Rough figures, taken from calculations and perturbed at random

Task: estimate the approximate HSE06 result for the F_O-V_O pair in monoclinic HfO2 (remark: at or just beyond a band edge in HSE06).
Answer: energy of the -2/-3 transition above the valence band top 5.31 eV

Task: estimate the approximate HSE06 result for S occupying one N site and Mg at a site normally held by Al on neighbouring sites in wurtzite AlN in P63mc (remark: at or just beyond a band edge in HSE06).
Answer: transition level above valence band (0/-1) 5.76 eV

Task: estimate the approximate HSE06 result for Fe at a site normally held by Ga and substitutional Sc on the Ga site on neighbouring sites in hexagonal GaN.
Answer: ε(+1/0) referenced to the valence band edge -0.16 eV

Task: estimate the approximate HSE06 result for the H_i-H_i pair in hexagonal BN (remark: H_i–H_i(+2) is lower with its parts further apart).
Answer: ε(+2/0) above the valence band maximum 1.26 eV

Task: estimate the approximate HSE06 result for S in place of one O atom next to a Sn atom occupying a Si site in α-quartz SiO2 (remark: the host may rearrange around S_O–Sn_Si(-1)).
Answer: ε(0/-1) referenced to the valence band edge 5.84 eV

Q: What does approximate HSE06 hybrid DFT give for vanadium (V, which isn't a vacancy) on Si's site next to interstitial F in 4H-SiC in P63mc?
A: The (1+/0) charge transition level above the VBM is 0.88 eV.

Q: What does approximate HSE06 give for the F interstitial immediately neighbouring the C interstitial in silicon (remark: at or just beyond a band edge in HSE06)?
A: The +2/0 level relative to the VBM is -0.25 eV.